Estimates for ideal, clean interfaces

formula  functional  remark  work of separation W_sep [J m⁻²]
Cr(110)/SiC(112̄0) (4H type) stack  ML-predicted r²SCAN+rVV10  this method failed its lab check  3.76